Learned estimates of DFT results for known or invented materials (not simulated directly):

ML-r2SCAN predicts that Ni4Pd11In (space group I4/mmm) has a volume of 14 Å³ per atom.

ML-r2SCAN gives cubic Ta6IrGe (space group Pm-3) a volume of 17 Å³ per atom.

ML-r2SCAN+rVV10 predicts that orthorhombic GeSc2Se3 (space group F222) has a volume of 22 Å³ per atom.

ML-r2SCAN gives tetragonal Ba3MnCr3Cu5S17 (space group P4/mmm) a volume of 21 Å³ per atom.

ML-r2SCAN+rVV10 predicts that triclinic Cs2Te4O13 (space group P-1) has a volume of 15 Å³ per atom.

ML-LDA gives orthorhombic GaB2Mo6 (space group Pbam) a volume of 13 Å³ per atom.

ML-r2SCAN+rVV10 predicts that Tm4PBi3 (space group Pm-3m) has a volume of 28 Å³ per atom.

ML-r2SCAN gives orthorhombic BCoSi2 (space group Cmcm) a volume of 11 Å³ per atom.

ML-r2SCAN predicts that monoclinic W6NiMg3O2 (space group P21) has a volume of 14 Å³ per atom.

ML-PBEsol predicts that PdTi3Nb2Sb2 (space group Pmm2) has a volume of 17 Å³ per atom.

ML-r2SCAN gives monoclinic SiTaN3 (space group Cc) a volume of 12 Å³ per atom.

ML-HSEsol gives monoclinic Mg31PoSe24S8 (space group Cm) a volume of 25 Å³ per atom.